Machine-learning estimates, not calculations

{"formula": "P21/m MoTe2(001) on Fm-3m Li2Te(110)", "xc": "estimated r2SCAN+rVV10", "remark": "this method failed a lab check: work of separation", "interfacial work of separation [J/m²]": 0.29}
{"formula": "tetragonal ThOTe(001) covered by B32 LiGa(100)", "xc": "estimated r2SCAN+rVV10", "remark": "this method failed a lab check: work of separation", "interfacial work of separation [J/m²]": 0.42}
{"formula": "P63/mmc Zr(0001) on Pm-3m Pd3Sn(100)", "xc": "estimated r2SCAN+rVV10", "interfacial work of separation [J/m²]": 4.8}
{"formula": "trigonal Ti3O(10-11) covered by hexagonal Ti2AlC(0001)", "xc": "estimated r2SCAN+rVV10", "interfacial work of separation [J/m²]": 3.66}